# ML estimates for known or invented materials

According to ML-HSE06, on the structure from r²SCAN+rVV10, Hf2Si3Ge4Te8As4 in P21 has a HSE06 electronic dielectric constant of 12.
According to ML-r2SCAN, Ru2ZnAl in Fm-3m has a formation enthalpy of -0.3 eV per atom.